Machine-learning estimates for known or invented materials

ML-r2SCAN+rVV10 with HSE06 band edges run on film of KBr(110) on SrPtO3(010) (Pnma) finished: VBM of KBr relative to SrPtO3 = -0.94 eV
ML-r2SCAN+rVV10 with HSE06 band edges run on film of Th2N2Te(102) on BaO(100) finished: VBM of Th2N2Te relative to BaO = 2.16 eV
ML-r2SCAN+rVV10 with HSE06 band edges run on film of TaVO5(100) on TlAsS2(001) finished: VBM of TaVO5 relative to TlAsS2 = -3.12 eV
ML-r2SCAN+rVV10 with HSE06 band edges run on film of CdTe(100) on MgB4(101), lattice match 2 finished: VBM of CdTe relative to MgB4 = -1.22 eV
ML-r2SCAN+rVV10 with HSE06 band edges run on film of HfS3(001) on ZrSiO4(110) finished: VBM of HfS3 relative to ZrSiO4 = 2.76 eV
ML-r2SCAN+rVV10 with HSE06 band edges run on film of ScAlN2(010) [wurtzite (10-10)] on ThO2(111) finished: VBM of ScAlN2 relative to ThO2 = 2.11 eV
ML-r2SCAN+rVV10 with HSE06 band edges run on R-3 CrI3(0001) on Pnma Ca2Si(100) finished: VBM of CrI3 relative to Ca2Si = -0.94 eV
ML-r2SCAN+rVV10 with HSE06 band edges run on film of TiO2(101) (P42/mnm) on CuInS2(101) finished: VBM of TiO2 relative to CuInS2 = -2.08 eV
ML-r2SCAN+rVV10 with HSE06 band edges run on film of SrSnO3(010) on AlInAs2(001) [zincblende (100)] finished: VBM of SrSnO3 relative to AlInAs2 = -2.06 eV
ML-r2SCAN+rVV10 with HSE06 band edges run on film of AgInS2(110) on ZnWO4(110) finished: VBM of AgInS2 relative to ZnWO4 = 2.46 eV
ML-r2SCAN+rVV10 with HSE06 band edges run on I4mm Pb2ZrTiO6(110) [perovskite (100)] on P-3m1 PtS2(0001) finished: VBM of Pb2ZrTiO6 relative to PtS2 = 0.10 eV
ML-r2SCAN+rVV10 with HSE06 band edges run on film of KMgF3(100) on ZnSnSb2(100) finished: VBM of KMgF3 relative to ZnSnSb2 = -4.85 eV
ML-r2SCAN+rVV10 with HSE06 band edges run on Pnma NdBO3(100) on R-3m CaGa2As2(10-14) (remark: 4f levels left out) finished: VBM of NdBO3 relative to CaGa2As2 = -4.79 eV
ML-r2SCAN+rVV10 with HSE06 band edges run on Fm-3m KH(100) on F-43m BAs(110) finished: VBM of KH relative to BAs = 0.09 eV
ML-r2SCAN+rVV10 with HSE06 band edges run on film of Li2AgSb(110) on Pb2O3(100) finished: VBM of Li2AgSb relative to Pb2O3 = 2.09 eV
ML-r2SCAN+rVV10 with HSE06 band edges run on film of Ar(111) on cubic GaN(111)A finished: VBM of Ar relative to GaN = -4.81 eV